Similarly, the ML-estimated band gap of Cu$_2$HgBr$_4$ is 2.4 eV. Similarly, the ML-estimated band gap of CeClGaN$_2$ is 2.7 eV. Similarly, the ML-estimated band gap of ScSe$_3$Tl$_3$ is 1.0 eV. Similarly, the ML-estimated band gap of Na$_2$Mn$_{0.03}$Re$_{0.97}$H$_9$ is 5.3 eV. Similarly, the ML-estimated band gap of Nd$_3$NiInS$_7$ is 1.5 eV.